Learned estimates of DFT results for known or invented materials:

Calculations on non-crystalline Ga5Si5S90 (at.%) with ML-r2SCAN+D3 (remark: a learned potential made the glass) yield an E_form of -0.12 eV/atom.
Calculations on amorphous Te0.82Al0.18O1.319N0.394 with ML-DFT (r2SCAN) (remark: a learned potential made the glass) yield an E_form of -1.44 eV/atom.
Calculations on non-crystalline (SiO2)0.789(La2O3)0.081(SrO)0.13 with ML-DFT (r2SCAN) (remark: a learned potential made the glass) yield an E_form of -3.10 eV/atom.
Calculations on amorphous Al42Y33Si15La10 oxide with ML-DFT (r2SCAN) (remark: a learned potential made the glass) yield an E_form of -3.41 eV/atom.
Calculations on amorphous Ge22Sb25Te24Se29 with ML-r2SCAN+D3 (remark: a learned potential made the glass) yield an E_form of -0.06 eV/atom.
With ML-DFT (r2SCAN), we obtain for amorphous S66Al34 oxynitride with 22% N (remark: a learned potential made the glass) an E_form of -2.09 eV/atom.
Calculations on non-crystalline Mg0.49Si0.45Sr0.06O1.26N0.12 with ML-DFT (r2SCAN) (remark: a learned potential made the glass) yield an E_form of -2.78 eV/atom.
With ML-DFT (r2SCAN), we obtain for non-crystalline Si0.62Al0.38O1.53N0.19 (remark: a learned potential made the glass) an E_form of -2.73 eV/atom.
With ML-r2SCAN+D3, we obtain for amorphous Ge16Se49Te35 (remark: a learned potential made the glass) an E_form of -0.03 eV/atom.
With ML-r2SCAN+D3, we obtain for non-crystalline Ge20Te38Se42 (at.%) (remark: a learned potential made the glass) an E_form of -0.04 eV/atom.
With ML-DFT (r2SCAN), we obtain for non-crystalline (SiO2)0.726(Al2O3)0.236(Y2O3)0.038 (remark: a learned potential made the glass) an E_form of -3.03 eV/atom.
Calculations on non-crystalline Ge20Si28Sb8Se44 (at.%) with ML-r2SCAN+D3 (remark: a learned potential made the glass) yield an E_form of -0.13 eV/atom.